Approximate values: calculated results with some random noise added.

We consider the As_C–Cᵢ center in cubic diamond (carbon), for which the approximate HSE06 hybrid DFT binding energy (positive if they attract) (between neutral defects) is 5.07 eV.
For the binding energy (positive if they attract) (between neutral defects) of Ti on Hf's site next to interstitial N in monoclinic HfO2 (P21/c) (remark: Ti_Hf–N_i can rearrange into a lower defect; N_i can rearrange into a lower defect), approximate HSE06 hybrid DFT yields 0.24 eV.
Evaluating the binding energy (positive if they attract) (between neutral defects) for the Cl_O–Cl_O center in sapphire (aluminium oxide) with approximate HSE06 hybrid DFT gives about 2.35 eV.
Evaluating the binding energy (positive if they attract) (between neutral defects) for the Hf_In–Sn_Ga center in IGZO (P2/m, #10, ordered alloy) (remark: Hf_In–Sn_Ga(+2) can rearrange into a lower defect) with approximate HSE06 hybrid DFT gives about -0.12 eV.
